Estimated by a model fitted to DFT

3C-SiC, O_Si-V_Si pair with charge -2 by ML-predicted HSE06 → migration barrier 6.17 eV
HfO2, +1 state of interstitially diffusing Cd, polar orthorhombic by ML-estimated HSE06 → migration enthalpy 1.46 eV
GeO2 in P3121, interstitially diffusing P in charge state +1, α-quartz by ML-HSE06 → migration barrier 1.39 eV
diamond cubic Si, magnesium substituting for silicon paired with interstitial nitrogen by estimated HSE06 → energy released by the reaction Mg_Si(0) + N_i(+1) → Mg_Si–N_i(+1) 1.88 eV
bulk hexagonal BN, V_N-Cu_i pair by ML-predicted HSE06 → complex binding energy, v_N(-1) + Cu_i(-1) → v_N–Cu_i(-2) 2.58 eV
quartz (SiO2) in P3221, Sc on Si's site next to Y on Si's site by surrogate HSE06 → association energy for Sc_Si(0) + Y_Si(0) → Sc_Si–Y_Si(0) 1.23 eV
ZrO2 in P21/c, O-site As with an adjacent O vacancy with charge +3, monoclinic by estimated r2SCAN → migration barrier 2.52 eV
cubic BAs in F-43m, Mn replacing a B atom paired with Mo at a B site by ML-estimated HSE06 (remark: shallow levels aren't counted) → +1/0 charge-state transition energy above the VBM 1.07 eV
InGaZnO4 in P2/m, Sn on Ga's site next to interstitial vanadium (V, which isn't a vacancy), an ordered alloy by surrogate hybrid DFT (HSE06) (remark: shallow levels aren't counted) → transition level above valence band (+3/+2) 2.06 eV
zinc-blende SiGe, Fe interstitial with Sn on the Ge sublattice as its nearest neighbour, an ordered alloy by ML-predicted HSE06 (remark: shallow levels aren't counted) → position of the +1/0 level above the VBM 0.53 eV
beta-Si3N4, Ge on Si's site next to Y on Si's site by ML-estimated HSE06 → reaction energy gain for Ge_Si(0) + Y_Si(-1) → Ge_Si–Y_Si(-1) -0.05 eV
HfZrO4 in Pc, complex of La at a Zr site and a P atom occupying a Hf site, an ordered alloy by ML-predicted HSE06 → binding energy (positive if they attract) (La_Zr(0) + P_Hf(+1) → La_Zr–P_Hf(+1)) 0.78 eV
β-Ga2O3, Zr on Ga's site next to Zr on Ga's site by ML-predicted HSE06 → pair binding energy at total charge +2 -0.31 eV
α-Al2O3, Bi interstitial [+1] by estimated r2SCAN → long-range migration barrier 1.84 eV
wurtzite GaN, Y on Ga's site next to interstitial Li by ML-estimated HSE06 → binding energy (positive if they attract) (between neutral defects) 0.11 eV
zinc-blende GaP in F-43m, one Be atom in place of a host Ga atom adjacent to the C_P substitutional defect by ML-HSE06 → charge-neutral pair binding energy -0.41 eV
2H-WSe2, Zn-on-W substitution and the Si-on-W substitution side by side by ML-HSE06 → fixed-charge binding energy (q = -1) 0.48 eV
wurtzite AlN, nearest-neighbor pair of a vacant aluminum site and an arsenic atom occupying an aluminum site by estimated HSE06 → binding energy for E_F pinned at mid-gap 3.49 eV